Machine-learning estimates for known or invented materials.

| crystal | symmetry | theory | interband contribution to ε_2 at 1.5 eV |
|---|---|---|---|
| Ag-Au-Sn compound Ag2Au3Sn2 | R-3m | ML-r2SCAN | 27.6 |
| Cu2GaZn2 | P-42m | ML-r2SCAN | 19.8 |
| Ta2V4C3Hg3 | C2/c | ML-r2SCAN | 27.1 |
| YTiPt2Zn | I-4m2 | ML-r2SCAN | 20.2 |
| Cu2RhSe4 (copper rhodium selenide) | P2/m | ML-r2SCAN | 14.3 |
| Zr-Ni-In compound Zr8Ni2In3 | Cmmm | ML-r2SCAN | 25.8 |
| SrPd6Sb4 (strontium palladium antimonide) | P-6m2 | ML-r2SCAN | 16.7 |
| BaPt5Si3 | Cmcm | ML-r2SCAN | 21.2 |
| La4Ag2Si4Bi | C2/m | ML-r2SCAN | 20.0 |
| Rh-Sn compound RhSn7 | Fm-3m | ML-r2SCAN | 42.4 |
| HfGaGe | P63/mmc | ML-r2SCAN | 24.3 |
| CeGa7Sn3Pd9Pb14 | Amm2 | ML-r2SCAN+rVV10 | 36.7 |
| Ru2PbGe | R-3m | ML-r2SCAN | 21.1 |
| Zr-Rh-Ir-Co compound Zr3RhIr2Co3 | P-62m | ML-r2SCAN | 29.6 |
| Ni-Au-Zn compound NiAu6Zn2 | C2/m | ML-r2SCAN | 18.2 |
| Y4ZrNS2 | P-3m1 | ML-r2SCAN | 14.8 |
| Mg3Al4Sb2 (magnesium aluminum antimonide) | P-62m | ML-r2SCAN | 41.3 |
| YCoAs2 (yttrium cobalt arsenide) | P4/nmm | ML-r2SCAN | 17.0 |
| Mg-Pd-Na compound MgPdNa6 | P-6m2 | ML-r2SCAN | 3.46 |
| Ca2Al3Si4 | I4/mmm | ML-r2SCAN | 26.9 |
| Zr6Ga2B6Pb | P4mm | ML-r2SCAN | 22.2 |
| Nb-Mn-Sc compound NbMnSc | P6_3/mmc | ML-r2SCAN | 31.3 |
| YPdGe2 | Cmcm | ML-r2SCAN | 19.2 |
| Sr-Au-Y compound Sr2Au5Y | I4/mmm | ML-r2SCAN | 14.7 |